Machine-learning estimates for known or invented materials (not first-principles results).

When amorphous As13Te68Se19 is calculated with ML-r2SCAN+D3 (remark: a learned potential made the glass), the predicted electronic gap not counting tail states is 0.97 eV. We ran ML-HSE on the (100) surface of K2CrO4 (Pnma) (from the bulk band edges) and found that its ionization energy is 6.85 eV. We ran ML-r2SCAN+rVV10 on monoclinic C3H11AlOSi (C2/c) and found that its bulk modulus K is 9.3 GPa. When orthorhombic Ba2 O7 Ta2 (Cmcm) is calculated with ML-r2SCAN+rVV10, the predicted energy band gap is 3.34 eV. When C24H34Rh2O2Sb2 (P-1) is calculated with ML-HSE, the predicted energy band gap is 2.68 eV. When a single W ↔ Ni site swap in orthorhombic Co1 Ni2 W1 (Cmcm) (charge: 0) is calculated with ML-r2SCAN+rVV10, the formation energy of a pair of neighbouring anti-site defects is 1.60 eV. When the SrZrN2 (10-14) (R-3m)/CaF2 (111) (Fm-3m) heterojunction is calculated with ML-r2SCAN+rVV10 with HSE06 band edges, the valence band lineup (SrZrN2 measured from CaF2) is 5.95 eV. When tetragonal Li2 Mg1 Se4 Si1 (I-4) is calculated with ML-r2SCANh, the ion-clamped dielectric constant is 4.40. When the point defect Ti_Al in monoclinic Al2 In1 P3 (Cc) (in the growth regime where the defect forms most readily) is calculated with ML-r2SCAN with HSE06 band edges (remark: further charges may be stable), the defect formation energy at mid-gap is 1.78 eV. When tetragonal Co1 Mg30 O32 Zn1 (P4/mmm) is calculated with ML-r2SCAN+U, the bulk modulus K is 170 GPa. When Cu (111) on a Hf-terminated orthorhombic perovskite-structured SrHfO3 (101) substrate is calculated with ML-r2SCAN+rVV10 with HSE06 band edges, the Ec − EF at the interface is 2.67 eV. When monoclinic Bi1 Li1 O4 Si1 (P2_1/m) is calculated with ML-r²SCAN, the hole effective mass is 2.07 m₀. When the point defect H_i in tetragonal Al1 In1 P2 (I-42d) (in the growth regime where the defect forms most readily) is calculated with ML-r2SCAN with HSE06 band edges (remark: further charges may be stable), the defect formation energy at mid-gap is 1.92 eV. When rhombohedral Ge4 Li2 O9 (R3) (calculated at 300 K) is calculated with ML-r²SCAN, the isotopically pure lattice thermal conductivity is 6.5 W/m·K. When CoSi2 (111)/monolayer ZrNCl is calculated with ML-r2SCAN+rVV10, the energy per unit area to separate the interface into unrelaxed slabs is 0.27 J m-2. When tetragonal Au1 Hg1 Te2 (I4mm) is calculated with ML-r²SCAN, the shear elastic modulus is 14.5 GPa.